According to ML-r2SCAN, orthorhombic Sr3Dy4TaAl15Ag4Ir2 [Imm2] has an intensity reflection coefficient at 650 nm of 54.7 %. At the ML-r2SCAN+rVV10 level, orthorhombic CaZnBi3 [Pmn21] shows an intensity reflection coefficient at 650 nm of 62.1 %. At the ML-r2SCAN level, orthorhombic SrAuCd [Pnma] shows an intensity reflection coefficient at 650 nm of 56.7 %. According to ML-r2SCAN, orthorhombic Nb12In3Sn [Pmmm] has an intensity reflection coefficient at 650 nm of 58.1 %.